CaNiZrO(PO4)2 (P2_1) by ML-r²SCAN+U -> spacing between the uppermost valence band and the next one of like spin 0.00 eV
CoAlCrO4 (Imma), at 300 K by ML-r²SCAN+U -> heat-capacity-weighted relative anharmonic linewidth (% of phonon frequency) 0.7
Li2Te (Fm-3m) by ML-r²SCAN -> hole polaron binding energy 64 meV
CeRuGa (C2/m) by ML-r²SCAN+rVV10 -> N(EF) 0.7 per eV per atom
KCu2H3Se2O10 (C2/m) by ML-HSE -> refractive index 1.7
CaCuV2O7 (P2/c) by ML-r²SCAN shifted to the HSE06 gap -> index of refraction n for 589 nm light 2.1
MoRe (P6_3/mmc) by ML-r²SCAN -> longitudinal speed of sound 5.7 km s⁻¹
TaGeP3 (R-3) by ML-r²SCAN+rVV10 -> spin-orbit-corrected formation energy per atom -0.3 eV/atom
La2InAl (Imm2) by ML-r²SCAN -> Debye temp. 224 K
Ti4Nb4Zn (I4/mmm) by ML-r²SCAN (remark: probably metallic, and in good metals electrons carry most of the heat) -> minimum lattice thermal conductivity κ_min 0.8 W/mK
BaCaSbF (R3m) by ML-r²SCAN -> unsigned hydrostatic piezo coefficient dh 2.6 pC/N
Ra2Ba2O(O2)3 (C2/m) by ML-r²SCAN -> lattice vibrational free energy at 50 K 42 meV/atom